Machine-learning estimates, not calculations

## monoclinic HfO2 (P21/c), S substituting for O adjacent to Mo occupying one Hf site
estimated HSE06 results
fixed-charge binding energy (q = -1): 0.85 eV

## zinc-blende SiGe, Sn replacing a Si atom beside Ga substituting for Si, an ordered alloy
surrogate HSE06 results
neutral binding energy: -0.02 eV

## wurtzite GaN, nearest-neighbour pair of an extra Cl atom between lattice sites and a single Mn atom replacing Ga
surrogate HSE06 results
binding energy (positive if they attract) (Mn_Ga(-1) + Cl_i(0) → Mn_Ga–Cl_i(-1)): 1.02 eV

## sapphire (Al2O3), nearest-neighbour pair of Zn occupying one Al site and the K-on-Al substitution
ML-predicted HSE06 results
binding energy (Fermi level at mid-gap): -0.82 eV

## rutile SnO2, F interstitial beside a Mg_Sn substitution
estimated HSE06 results
binding energy (positive if they attract) (Mg_Sn(-1) + F_i(-1) → Mg_Sn–F_i(-2)): 0.54 eV

## wurtzite AlN, Mn_Al-S_N pair
estimated HSE06 results
neutral-state association energy: 4.03 eV

## rutile TiO2, one Hf atom in place of a host Ti atom in the first coordination shell of a single O vacancy
ML-estimated HSE06 results
binding energy for Hf_Ti(0) + v_O(+2) → Hf_Ti–v_O(+2): -0.14 eV

## monoclinic ZrO2, C at an O site next to interstitial O
ML-HSE06 results
binding energy (positive if they attract) (C_O(-2) + O_i(-2) → C_O–O_i(-4)): -0.59 eV

## zinc-blende GaP, B on Ga's site next to interstitial Ni
ML-predicted HSE06 results
binding energy (positive if they attract) (Fermi level at the valence band's top): 0.24 eV

## ceria (CeO2), 1NN complex of Na at an interstitial site with an interstitial Cl atom
ML-estimated HSE06 results
binding energy (attraction positive) for Cl_i(+1) + Na_i(+1) → Cl_i–Na_i(+2): 0.2 eV

## zinc-blende InP, Ga on In's site next to interstitial O
ML-estimated HSE06 results
Fermi-level-dependent binding energy at the valence band's top: 0.18 eV

## silicon, Li_i-Si_i complex
estimated HSE06 results
fixed-charge binding energy (q = 0): 1.16 eV

## 4H-SiC, B on Si's site next to interstitial N
ML-HSE06 results
fixed-charge binding energy (q = +1): 2.83 eV

## α-quartz SiO2, extra Na atom between lattice sites directly beside Cr at an interstitial site
ML-HSE06 results
binding energy for Cr_i(0) + Na_i(-1) → Cr_i–Na_i(-1): 1.14 eV

## zircon (ZrSiO4), Al_Si-Ti_Si complex
surrogate HSE06 results
binding energy (positive if they attract) (Fermi level at mid-gap): 0.05 eV

## cubic BN, Ga_B-Se_N pair
estimated HSE06 results
binding energy of the pair in charge state -1: 1.36 eV

## zircon-type HfSiO4, nearest-neighbor pair of substitutional La on the Si sublattice and a Ge atom occupying a Hf site
ML-estimated HSE06 results
binding energy associated with Ge_Hf(0) + La_Si(+1) → Ge_Hf–La_Si(+1): 1.3 eV

## beta-Ga2O3, first-neighbour pair formed by a single Mg atom replacing Ga and one Se atom in place of a host O atom
estimated HSE06 results
binding energy associated with Mg_Ga(-1) + Se_O(0) → Mg_Ga–Se_O(-1): -0.08 eV

## diamond, Cr interstitial paired with Al at a site normally held by C at nearest-neighbour distance
ML-predicted HSE06 results
binding energy for E_F pinned at the valence band's top: 2.34 eV

## quartz-type GeO2, Y-on-Ge substitution and the C_O substitutional defect side by side
ML-predicted HSE06 results
binding energy for all-neutral constituents: 2.06 eV

## tetragonal SrTiO3, first-neighbour pair formed by a single Sc atom replacing Sr and the Fe_i defect
ML-HSE06 results
energy gain upon Sc_Sr(0) + Fe_i(0) → Sc_Sr–Fe_i(0): 0.29 eV

## diamond-cubic Ge (Fd-3m), 1NN complex of Te on the Ge sublattice with one Sn atom in place of a host Ge atom
ML-HSE06 results
binding energy (positive if they attract) (Sn_Ge(0) + Te_Ge(+2) → Sn_Ge–Te_Ge(+2)): 0.06 eV

## bixbyite In2O3 (Ia-3), F on O's site next to interstitial vanadium (V, which isn't a vacancy)
ML-estimated HSE06 results
E_bind (positive = bound) for F_{O}^{+} + vanadium_{i}^{2+} → (F_{O}–vanadium_{i})^{3+}: -0.7 eV

## InGaZnO4 (P2/m), Nb at a site normally held by Ga in the first coordination shell of Al occupying one Zn site, an ordered alloy
surrogate HSE06 results
defect-pair binding energy for Al_Zn(+1) + Nb_Ga(+2) → Al_Zn–Nb_Ga(+3): -0.54 eV